Machine-learning estimates, not calculations

Formula & Case & Method & Remark & E(-1/-2) − E_VBM [eV] \\
\hline
monoclinic HfO2 & B on Hf's site next to La on Hf's site & surrogate HSE06 & shallow levels aren't counted & 1.59 \\